Machine-learning estimates, not calculations

Os(0001) on Nb2C(01−11) (anti-CdI2 structure)
functional: estimated r2SCAN+rVV10
remark: this method has passed no lab check, and failed one on pairs that react
work of separation: 4.8 J/m²

tetragonal Mn₂Au(001)/tetragonal ZnSnAs₂(110) junction
functional: estimated r2SCAN+rVV10
remark: this method failed a lab check: work of separation
work of separation: 2.13 J/m²

hexagonal Ti₃Se₄(101̄0)/monoclinic NbAs₂(201̄) junction
functional: estimated r2SCAN+rVV10
work of separation: 1.54 J/m²

tetragonal MoSi₂(101)/rhombohedral RbLuS₂(101̄4) junction
functional: estimated r2SCAN+rVV10
remark: this method failed a lab check: work of separation
work of separation: 0.7 J/m²